Estimates, from a fitted model

Columns: ML-estimated electron effective mass m_e* [m₀]; ML-estimated thermal conductivity [W/(m K)]; ML-estimated band-gap energy [eV]
Cd$_{1.45}$In$_{1.012}$Fe$_{0.088}$Sn$_{0.45}$O$_{4}$ | 0.213, 4.1, 2.75
Cs$_{4}$CdI$_{6}$ | 0.430, 0.37, 4.22
KSe | 0.472, 1.1, 1.70
Mg$_{2}$In$_{2}$Se$_{5}$ | 0.163, 2.2, 2.11
LaGaBr$_{6}$ | 3.60, 0.64, 4.13
KFe$_{3}$Te$_{3}$Br$_{22}$ | 7.5, 0.68, 1.83
P4/nmm Fe1.08Te0.3Se0.7 | 1.87, 3.5, 0.64
K5NbS4Te3Zn2 | 1.95, 0.77, 2.13
Cd$_{1.45}$In$_{0.605}$Sc$_{0.495}$Sn$_{0.45}$O$_{4}$ | 0.260, 3.6, 3.02
Mn$_{0.0045}$In$_{1.1}$Cd$_{1.45}$Sn$_{0.4455}$O$_{4}$ | 0.194, 4.0, 2.84
K$_{0.4}$Na$_{0.6}$AuSe$_{2}$ | 0.55, 0.66, 1.42
Si$_{3}$Al$_{4}$ | 0.295, 8, 0.95
Cd3N2 | 0.0484, 6.5, 0.41
BaPd$_{2}$Se$_{3}$ | 0.74, 1.2, 1.00
Ca$_{2}$MgCrO$_{6}$ | 3.15, 3.5, 1.76
AgCl$_{0.8}$Br$_{0.2}$ | 0.315, 0.60, 2.91
Li$_{2}$O$_{0.1}$S$_{0.9}$ | 0.436, 7.4, 4.39
Pb$_{0.95}$Sn$_{0.05}$S | 0.094, 1.6, 0.43
CoSb2.996O0.004 | 0.473, 10, 0.26
Ga$_{2}$Se$_{2.95}$Mn$_{0.05}$ | 0.231, 2.2, 2.13
Tl3SbSe3 | 0.325, 0.32, 1.26
K$_{4}$Rb$_{2}$ZnRu$_{2}$Br$_{16}$ | 14.9, 0.51, 1.54
Sn$_{0.1}$Hg$_{0.9}$Se | 0.065, 0.53, 0.76
KErW$_{3}$O$_{11}$ | 2.68, 2.2, 3.74